Rough figures, taken from calculations and perturbed at random

crystal	symmetry	system	functional	binding energy (attraction positive) for Y_Hf(-1) + v_O(0) → Y_Hf–v_O(-1) [eV]
monoclinic HfO2	P21/c	complex of an yttrium atom occupying a hafnium site and a vacant oxygen site	approximate HSE06	0.29